Properties predicted by machine learning for real and hypothetical materials (not simulated directly).

- intermetallic Fe2Ga5 in P4/mbm: ML-DFT-HSE06 predicted bandgap energy 0.00 eV
- Pnma PtSi(101) on P2/c InTaO4(11-1): ML-r2SCAN+rVV10 with HSE06 band edges (remark: this method failed a lab check) n-type Schottky barrier height 1.89 eV